# Approximate values from a learned model for materials that may not exist

1. Ag2MgSnSe4 [#121]: ML-r2SCAN+rVV10 elastic anisotropy (universal index) 1.10
2. Tm2MoAl3 [#166]: ML-DFT (r2SCAN) elastic anisotropy (universal index) 0.080
3. AlSb2O3F3 [#15]: ML-r2SCAN+rVV10 elastic anisotropy (universal index) 2.47
4. ordered AgInSe0.5S1.5 [#5]: ML-r2SCAN+rVV10 elastic anisotropy (universal index) 1.07
5. Hf3TiFe8 [R3m]: ML-DFT (r2SCAN) elastic anisotropy (universal index) 0.109
6. ordered Si0.5Ge0.5Au2 [#65]: ML-DFT (r2SCAN) elastic anisotropy (universal index) 3.8
7. Y2Te [P4/nmm]: ML-r2SCAN+rVV10 elastic anisotropy (universal index) 0.63
8. C7H7MnN7O [#9]: ML-r2SCAN+rVV10 elastic anisotropy (universal index) 2.76